Estimates, from a fitted model

Columns: ML-estimated c-axis lattice constant [Å]; ML-estimated room-temperature thermal conductivity [W/(m K)]; ML-estimated mean atomic volume [Å³/atom]; ML-estimated linear thermal expansion coefficient [10⁻⁶/K]
ordered Cd0.5Zn0.5SiAs2 (I-4): 10.73 4.66 22 6.2
P63/m Ge3O13Sm5: 7.92 2.95 14.2 7.4
I-42d KTaN2: 9.63 6.1 18.0 15
huntite-type praseodymium aluminum borate: 8.12 6.1 9.2 7.0
R-3 SrTi(BO3)2: 16.34 5.4 11.1 8
R-3m La2CBr: 20.25 9.8 25 13
P-3m1 Sr3CaNb2O9: 7.78 2.19 13.9 10
P4/nmm HfAgAs2: 9.53 9.1 18.9 13
P-62m Ni19P12Pd5: 3.570 13.6 11.8 14
P63/mmc DyCoIn: 5.27 6.1 20 13
P63/mmc Er0.3Sc0.7: 7.94 10.9 27 10
R-3m LiBiSeS: 16.40 0.85 23 20
P42nm Li2Mg6O7: 7.54 12.9 9.4 13
P4/nmm Ni2GdB2: 8.10 22.0 12.3 10
P63/mmc SrGaSb: 9.06 2.07 29 17
I41/a NH4Ga(CN)4: 9.78 2.34 14.7 21
R-3 La3Ba9(OH)19Br8: 8.48 1.27 16.1 20
I41md SmIrSb: 8.92 5.8 22 10
I4/mmm In0.7Si0.3: 8.27 29.4 24 18
P63/m Ni3Be6B5O16F: 6.83 7.7 8.7 9
I4/mmm CaPd2Ga2: 10.48 42.2 18.6 16
P63/mmc PdTe0.81Bi0.19: 9.37 12.8 21 15
R-3 MoSe2I12: 15.15 0.61 39 35
P-3m1 K2BaNiP2O8: 11.24 2.38 14.1 17
P4/mbm CeTe4: 8.23 7.3 32 16
P6/mmm Mg0.7Al0.3B2: 4.340 108 9.2 7.5
I-4 CuFe2Te3I: 8.51 1.92 27 15
P4/nmm Bi4BrO4F3: 7.60 0.95 16.1 20